β-Ga2O3 (001) with a LaSe overlayer
functional: ML-r2SCAN with HSE06 band edges
remark: this method failed a lab check
electron Schottky barrier: -0.01 eV